Neural-network predictions (not first-principles results).

crystal; symmetry; functional; result
orthorhombic Dy1 Ga6 Hf3 Ni2 Ti6; Cmcm, #63; ML-r²SCAN; ωp 1.99 eV
La2Lu3Zn2; R3m; ML-r²SCAN; ωp 2.23 eV
rhombohedral intermetallic Ni3Ga2; R-3m, #166; ML-r²SCAN; ωp 4.93 eV
trigonal Ag3 Ca1 In3 Ir4 Os1; P-3m1, #164; ML-r²SCAN; ωp 3.82 eV
Mn6Cr5InSn5Sb; Pm; ML-r²SCAN; ωp 2.63 eV
rhombohedral intermetallic BaAg3; R-3c, #167; ML-r2SCAN, from the Fermi surface; mean plasma energy ħω_p 3.76 eV
Mg3Sc8Sn2Ir5; P-3m1; ML-r²SCAN; ωp 2.56 eV
BaCoGe2; Cmcm; ML-r²SCAN; ωp 2.56 eV
LaCaAg2; Amm2; ML-r²SCAN; ωp 3.53 eV
tetragonal intermetallic Y2MgZn4Al3; P-4m2, #115; ML-r²SCAN; ωp 4.93 eV
rhombohedral intermetallic Mg2Pd2In; R-3m, #166; ML-r²SCAN; ωp 6.83 eV
tetragonal intermetallic Ag5Zn4; I4/mmm, #139; ML-r²SCAN; ωp 8.38 eV
hexagonal magnesium cobalt aluminum silicide (Mg3CoAl3Si2); P-62m, #189; ML-r²SCAN; ωp 4.37 eV
triclinic neptunium nickel sulfide (NpNiS3); P1, #1; ML-r²SCAN; ωp 0.29 eV
Yb3Co2H12; P-3m1; ML-r²SCAN; ωp 0.86 eV
Fe7Co4Ga; C2/m; ML-r²SCAN; ωp 5.51 eV
hexagonal intermetallic PrAu3Tl2; P6_3/mmc, #194; ML-r²SCAN; ωp 4.19 eV
Sc2Pt2Ga; C2/c; ML-r²SCAN; ωp 2.97 eV
orthorhombic gold bismuth antimonide (Au2BiSb); Pmmn, #59; ML-r2SCAN+rVV10; ωp 6.89 eV
rhombohedral intermetallic Mn39Fe7Co8; R-3m, #166; ML-r²SCAN; ωp 1.63 eV
rhombohedral intermetallic Sc4Pd2Pt; R-3m, #166; ML-r²SCAN; ωp 3.57 eV
Ca4IrZn; P4/mmm; ML-r²SCAN; ωp 3.26 eV
Pt2AlCd4; R-3m; ML-r2SCAN, from the Fermi surface; mean plasma energy ħω_p 6.01 eV
orthorhombic intermetallic FrPdSn; Pnma, #62; ML-r2SCAN+rVV10, from the Fermi surface; mean plasma energy ħω_p 2.96 eV